# Approximate values from a learned model for real and hypothetical materials (not simulated directly)

Formula & Symmetry & Case & Method & Remark & Result \\
\hline
amorphous B66Zr22Si12 oxynitride with 25% N & - & - & ML-r²SCAN+rVV10 & a learned potential made the glass & ρ 2.98 g cm⁻³ \\
amorphous Fe61B30Mo9 & - & - & ML-r2SCAN meta-GGA & a learned potential made the glass; the modulus is about 15% above a fully relaxed glass's & Young's modulus 202 GPa \\
SiSrTiO$_x$ glass (Si:Sr:Ti = 59:33:8) & - & - & an ML model of a learned potential & - & ρ 3.16 g cm⁻³ \\
orthorhombic Sr$_3$SiS & Pnma & interstitial Sr ($\mathrm{Sr_{i}}$) diffusion, ion charge: 2, path: the easiest & ML-r²SCAN+rVV10 on a learned potential's paths & - & migration barrier 0.25 eV \\
La$_2$ScCuAu$_2$S$_6$ & P-1 & - & ML-r2SCAN meta-GGA & - & K$_0$ 60 GPa \\
amorphous Ge2Te82Se16 & - & - & ML-r²SCAN with HSE06's shift & a learned potential made the glass; this method failed a lab check & estimated Tauc band gap 0.54 eV \\
IrW deposited on a-HfSiO$_4$ & - & - & ML-r2SCAN meta-GGA & a learned potential made the glass; this method failed a lab check & WF_eff 4.58 eV \\
monoclinic Al$_2$CaGe$_2$O$_8$ & C2/c & - & ML-r2SCAN meta-GGA & without LO-TO splitting & top zone-centre optical mode 978 cm⁻¹ \\
monoclinic rubidium calcium vanadium sulfide (RbCaVS$_4$) & P2$_1$/m & (010) facet, from the bulk band edges & ML-HSE06 hybrid DFT & - & E$_{vac}$ − E$_{VBM}$ 6.54 eV \\
trigonal magnesium zinc oxide (MgZnO$_2$) & P3m1 & N substitutional on O & ML-r²SCAN with HSE06 band edges & further charges may be stable & (+1/0) level relative to the valence band maximum 0.80 eV \\
molybdenum(100)/1L tin selenide junction & - & - & ML-r²SCAN+rVV10 with HSE06 band edges & this method failed a lab check & Schottky barrier height for electrons 0.64 eV \\
trigonal Cu$_{18}$SnGe$_2$Ir$_3$ & P3m1 & - & ML-r2SCAN meta-GGA & - & estimated band gap 0.00 eV \\